Estimated by a model fitted to DFT

| formula | case | functional | result |
|---|---|---|---|
| 4H-SiC | I substituting for C paired with a vacancy left by a missing Si atom at nearest-neighbour distance | estimated HSE06 | binding energy with the Fermi level at the conduction band's bottom 5.5 eV |
| monoclinic HfO2 | nearest-neighbor pair of an extra, interstitial O atom and Y substituting for Hf | estimated HSE06 | association energy for Y_Hf(-1) + O_i(+2) → Y_Hf–O_i(+1) 0.94 eV |